{"compound": "RbBr·H2O", "space_group": "Pmma", "system": "(001) surface", "method": "ML-r2SCAN", "E_vac − E_VBM [eV]": 6.1}